Estimated by a model fitted to DFT

According to surrogate r2SCAN+rVV10, Ta2Ni(110) on a cubic CdSe(110) substrate (remark: this method failed a lab check: work of separation) has an interface separation energy of 2.47 J m-2.

At the surrogate r2SCAN+rVV10 level, C2/m NbSb2(001) on Immm Li2PdO2(001) (remark: this method failed a lab check: work of separation) shows an interface separation energy of 1.3 J m-2.

At the surrogate r2SCAN+rVV10 level, Nb3Sn(111) on a Li2CeP2(0001) substrate (remark: this method failed a lab check: work of separation) shows an interface separation energy of 2.25 J m-2.

According to surrogate r2SCAN+rVV10, Ta5Si3(110) on a SrF2(110) substrate (remark: this method failed a lab check: work of separation) has an interface separation energy of 1.02 J m-2.

At the surrogate r2SCAN+rVV10 level, YH2(111) on a Ru7B3(0001) substrate shows an interface separation energy of 3.55 J m-2.

According to surrogate r2SCAN+rVV10, Fm-3m YH2(111) on C2/m Hf2Te(001) has an interface separation energy of 1.18 J m-2.

At the surrogate r2SCAN+rVV10 level, Pnnm PtGe2(101) on P63/mmc Be(0001) shows an interface separation energy of 2.47 J m-2.

At the surrogate r2SCAN+rVV10 level, orthorhombic perovskite-structured CaSnO3(001) covered by Al3Sc(111) (remark: this method failed a lab check: a work of adhesion's change between two substrates) shows a work of interfacial separation per unit area of 2.6 J m-2.

At the surrogate r2SCAN+rVV10 level, Sb(0001) on a Hf(10-11) substrate shows an interface separation energy of 1.93 J m-2.

According to surrogate r2SCAN+rVV10, HfTe3(001) on a Ni3Sn4(001) substrate has an interface separation energy of 1.06 J m-2.

At the surrogate r2SCAN+rVV10 level, Ti2O(0001) on a NbGe2(0001) substrate shows an interface separation energy of 4.75 J m-2.

At the surrogate r2SCAN+rVV10 level, CoSi2(111) on a FePt(001) substrate shows an interface separation energy of 4.04 J m-2.